compound & method & remark & result \\
\hline
Hg$_{0.1875}$Zn$_{0.8125}$S$_{0.8125}$Te$_{0.1875}$/InAlP (In content 87.5%) heterostructure grown on GaAs(110) & ML-HSE06 + SOC & this method failed a lab check & VBM of Hg$_{0.1875}$Zn$_{0.8125}$S$_{0.8125}$Te$_{0.1875}$ relative to In$_{0.875}$Al$_{0.125}$P -0.41 eV \\
AlSb/InAlP (In content 12.5%) heterostructure grown on GaSb(001) & ML-HSE06 + SOC & this method failed a lab check & VBM of AlSb relative to In$_{0.125}$Al$_{0.875}$P 0.56 eV \\
InAs/Zn$_{0.375}$Cd$_{0.1875}$Mg$_{0.4375}$Se heterostructure grown on InP(001) & ML-HSE06 + SOC & this method failed a lab check & VBM of InAs relative to Zn$_{0.375}$Cd$_{0.1875}$Mg$_{0.4375}$Se 1.35 eV \\
GeSn (Sn content 12.5%)/Al$_{0.0625}$Ga$_{0.9375}$As$_{0.75}$Sb$_{0.25}$ heterostructure grown on Si$_{0.75}$Ge$_{0.25}$(001) & ML-HSE06 + SOC & this method failed a lab check & VBM of Ge$_{0.875}$Sn$_{0.125}$ relative to Al$_{0.0625}$Ga$_{0.9375}$As$_{0.75}$Sb$_{0.25}$ 0.51 eV \\
In$_{0.1875}$Al$_{0.375}$Ga$_{0.4375}$P/AlGaAs (Al content 68.75%) heterostructure grown on GaAs(001) & ML-HSE06 + SOC & this method failed a lab check & VBM of In$_{0.1875}$Al$_{0.375}$Ga$_{0.4375}$P relative to Al$_{0.6875}$Ga$_{0.3125}$As -0.21 eV \\
In$_{0.625}$Ga$_{0.375}$P$_{0.875}$Sb$_{0.125}$/HgCdS (Hg content 25%) heterostructure grown on Ge(110) & ML-HSE06 + SOC & this method failed a lab check & VBM of In$_{0.625}$Ga$_{0.375}$P$_{0.875}$Sb$_{0.125}$ relative to Hg$_{0.25}$Cd$_{0.75}$S 1.03 eV \\
Zn$_{0.3125}$Mg$_{0.6875}$S$_{0.0625}$Se$_{0.9375}$/InAlAs (In content 87.5%) heterostructure grown on InAs(110) & ML-HSE06 + SOC & this method failed a lab check & VBM of Zn$_{0.3125}$Mg$_{0.6875}$S$_{0.0625}$Se$_{0.9375}$ relative to In$_{0.875}$Al$_{0.125}$As -1.35 eV \\
CdMgTe (Cd content 81.25%)/CdTe heterostructure grown on CdSe$_{0.25}$Te$_{0.75}$(001) & ML-HSE06 + SOC & this method failed a lab check & VBM of Cd$_{0.8125}$Mg$_{0.1875}$Te relative to CdTe -0.13 eV \\
InGaAs (In content 43.75%)/In$_{0.0625}$Al$_{0.5625}$Ga$_{0.375}$As$_{0.4375}$Sb$_{0.5625}$ heterostructure grown on InP(001) & ML-HSE06 + SOC & this method failed a lab check & VBM of In$_{0.4375}$Ga$_{0.5625}$As relative to In$_{0.0625}$Al$_{0.5625}$Ga$_{0.375}$As$_{0.4375}$Sb$_{0.5625}$ -0.22 eV \\
InGaAs (In content 93.75%)/In$_{0.1875}$Al$_{0.3125}$Ga$_{0.5}$P heterostructure grown on GaSb(001) & ML-HSE06 + SOC & this method failed a lab check & VBM of In$_{0.9375}$Ga$_{0.0625}$As relative to In$_{0.1875}$Al$_{0.3125}$Ga$_{0.5}$P 0.07 eV \\
GaAsSb (Sb content 75%)/ZnTe heterostructure grown on In$_{0.75}$Al$_{0.25}$As(001) & ML-HSE06 + SOC & this method failed a lab check & VBM of GaAs$_{0.25}$Sb$_{0.75}$ relative to ZnTe 0.59 eV \\
GeSn (Sn content 3.125%)/GaAsP (P content 18.75%) heterostructure grown on Al$_{0.75}$Ga$_{0.25}$P(001) & ML-HSE06 + SOC & this method failed a lab check & VBM of Ge$_{0.96875}$Sn$_{0.03125}$ relative to GaAs$_{0.8125}$P$_{0.1875}$ 0.83 eV \\
Al0.375Ga0.625Sb/GaP on GaSb(001) & ML-HSE06 + SOC & this method failed a lab check & VBM of Al$_{0.375}$Ga$_{0.625}$Sb relative to GaP 0.26 eV \\
AlGaAs (Al content 68.75%)/InP heterostructure grown on Al$_{0.875}$Ga$_{0.125}$As(001) & ML-HSE06 + SOC & this method failed a lab check & VBM of Al$_{0.6875}$Ga$_{0.3125}$As relative to InP -0.07 eV \\
Al$_{0.875}$Ga$_{0.125}$As$_{0.1875}$P$_{0.6875}$Sb$_{0.125}$/In$_{0.25}$Al$_{0.75}$As$_{0.375}$P$_{0.625}$ heterostructure grown on GaP(001) & ML-HSE06 + SOC & this method failed a lab check & VBM of Al$_{0.875}$Ga$_{0.125}$As$_{0.1875}$P$_{0.6875}$Sb$_{0.125}$ relative to In$_{0.25}$Al$_{0.75}$As$_{0.375}$P$_{0.625}$ 0.18 eV \\
GaAs0.9375Sb0.0625/In0.4375Al0.5625As0.75P0.25 on AlAs(001) & ML-HSE06 + SOC & this method failed a lab check & VBM of GaAs$_{0.9375}$Sb$_{0.0625}$ relative to In$_{0.4375}$Al$_{0.5625}$As$_{0.75}$P$_{0.25}$ 0.40 eV \\